ML-DFT-r2SCAN gives amorphous Y76Hf24 oxynitride with 42% N (remark: a learned potential made the glass) an ε$_s$ of 21.2.
ML-r²SCAN+rVV10 predicts that tetragonal O1 Te4 Zn5 [I$\bar{4}$, no. 82] has a predicted band gap E$_g$ of 0.79 eV.
ML-RPBE predicts that the monoclinic Al1 Rh2 Se3 (100) surface [P2$_1$/m, no. 11] has an E$_{ads}$ of CH$_3$ (RPBE) of 1.09 eV.
ML-DFT-r2SCAN gives Ac(AsH)3 [P63/m] an average electron effective mass of 0.47 m₀.